Estimated by a model fitted to DFT

compound	symmetry	system	method	remark	result
monoclinic HfO$_{2}$	P2$_{1}$/c	H-Hf pair (H$_{\mathrm{i}}$–Hf$_{\mathrm{O}}$)	ML-estimated HSE06	shallow levels aren't counted	donor level (+/0) above E$_{v}$ 4 eV
Si2N2O	Cmc21	Mo on Si's site next to N on O's site	surrogate HSE06	shallow levels aren't counted	triple acceptor level (2-/3-) above E$_{v}$ 6.58 eV
monoclinic Ga$_{2}$O$_{3}$	-	O-Zn pair (O$_{\mathrm{i}}$–Zn$_{\mathrm{Ga}}$)	ML-HSE06	shallow levels aren't counted	transition level (-/3-) above E$_{v}$ 3.7 eV
monoclinic ZrO$_{2}$	P2$_{1}$/c	Ti-Na pair (Ti$_{\mathrm{Zr}}$–Na$_{\mathrm{Zr}}$)	surrogate HSE06	shallow levels aren't counted	transition level (+/-) above E$_{v}$ 0.67 eV
cubic diamond (C)	-	Bi-Bi pair (Bi$_{\mathrm{C}}$–Bi$_{\mathrm{C}}$)	ML-predicted HSE06	shallow levels aren't counted	transition level (2+/0) above E$_{v}$ 1.61 eV
alpha-Al$_{2}$O$_{3}$	-	Te-Fe pair (Te$_{\mathrm{O}}$–Fe$_{\mathrm{Al}}$)	ML-estimated HSE06	shallow levels aren't counted	acceptor level (0/-) above E$_{v}$ 4.45 eV
zircon-type ZrSiO$_{4}$	-	F-Ge pair (F$_{\mathrm{i}}$–Ge$_{\mathrm{Zr}}$)	ML-estimated HSE06	shallow levels aren't counted	acceptor level (0/-) above E$_{v}$ 1.7 eV
antiferrodistortive SrTiO$_{3}$	-	vacancy-N pair (Va$_{\mathrm{O}}$–N$_{\mathrm{O}}$)	estimated HSE06	shallow levels aren't counted	transition level (7+/6+) above E$_{v}$ 1.08 eV